# Output of a DFT surrogate for known or invented materials (not simulated directly)

Mg3ZnP2F2 [Imm2]; ML-r2SCAN+rVV10; shear modulus: 31.8 GPa
Lu₂SnO₄ [C2/c]; ML-r2SCAN+rVV10; formation energy: -3.14 eV/atom